Estimates, from a fitted model

For each compound: ML-estimated bulk modulus K [GPa]; ML-estimated Debye temperature [kelvin]; ML-estimated highest phonon frequency [cm⁻¹]
CsNiO2 is 47.7 230 720
LuO12 is 18.1 240 1500
La4Sn5Cl3O7 is 62 250 530
In0.539Nb0.75V2.25Bi4 is 69 180 260
Li2ScCuF7 is 57 450 680
Cu2Se0.8O0.2 (#225) is 82 170 380
Tb4Ge3O12 is 125 400 840
PrRu0.05Al0.95Ge is 81 360 340
CuMg(SiO3)2 is 110 610 1100
IrS is 191 280 400
Ca3Fe is 25.0 230 200
H2RuO3 is 109 470 2100
Li2MgH8S2O12 is 35.4 450 3000
SmGaGe is 80 340 240
Mn3MoO6 (#148) is 122 420 750
Cu0.99Cr0.01 is 140 340 260